Cu3Au4Ag (I4/mmm), (114) surface; ML-r²SCAN; E_vac − EF: 4.89 eV
Sr4Be8Ni3Pt(11-26) slab (R-3m); ML-r²SCAN; E_vac − EF: 2.95 eV
PaAg2Sn(211) slab (Fm-3m); ML-PBEsol; E_vac − EF: 3.91 eV
Y2GaSb(010) slab (Cmcm); ML-r²SCAN+rVV10; E_vac − EF: 4.11 eV